Within ML-HSE06 with spin–orbit coupling, a SiGe (Ge fraction 0.4375)/SiGe (Ge fraction 0.40625) heterostructure grown on Si0.4375Ge0.5625(001) (remark: this method failed a lab check) is found to have a conduction band offset ΔEc (positive if lower in the first layer) of -0.03 eV.

Within an ML model of a dielectric-dependent hybrid with spin–orbit coupling, a SrSnO3/LaGa0.25Sc0.75O3 heterostructure grown on LaGa0.25Sc0.75O3(001) (remark: this method failed a lab check) is found to have a valence band offset ΔEv (positive if lower in the second layer) of -0.69 eV.

Within ML-r2SCAN, an amorphous SiO2/HfO2 gate stack with 75% Cs–25% Ca oxide dipole layer (remark: a learned potential made the glass; this method failed a lab check; the HfO2 is largely crystalline) is found to have a ΔVt of -1.981 V.

Within ML-HSE06, trigonal Cs3InGa2Se6 [P-3, trigonal] is found to have an estimated E_gap of 2.36 eV.

Within an ML model of a learned potential, amorphous Ga55Y45 oxide is found to have a specific mass of 4.69 g/cm^3.

Within ML-r2SCAN with HSE06 band edges, the point defect Cr_{Cu} in monoclinic CuBeGaSe3 [Cm, monoclinic] (in the growth that favours it most) (remark: further charges may be stable) is found to have an energy of defect formation with the Fermi level at the gap centre of 1.45 eV.

Within ML-r2SCAN, tetragonal LiAlGe2N4 [I-42m, tetragonal] (temperature: 300) is found to have an isotopically pure average lattice thermal conductivity at 300 K (r2SCAN, BTE) of 101 W m-1 K-1.

Within ML-r2SCAN, monoclinic TiCr5Ag3Se4S6 [C2/m, monoclinic] is found to have a shear modulus G of 25.4 GPa.

tetragonal NaHgCdInTe4 [I-4, tetragonal] (temperature: 300) was studied in ML-r2SCAN, where its isotopically pure average lattice thermal conductivity at 300 K (r2SCAN, BTE) equals 0.66 W m-1 K-1.

trigonal SrPdNb2O8 [P-3m1, trigonal] was studied in ML-r2SCAN, where its estimated E_gap equals 2.06 eV.

Pm-3m Ba3SnO(111) on R-3c Ga2O3(0001) was studied in ML-r2SCAN+rVV10 with HSE06 band edges (remark: this method failed a lab check), where its n-type Schottky barrier equals 0.43 eV.

The point defect Sb_{Ge} in chalcopyrite ZnGeN2 was studied in ML-HSE06 (remark: further charges may be stable), where its (0/-) acceptor level above the valence band equals 3.05 eV.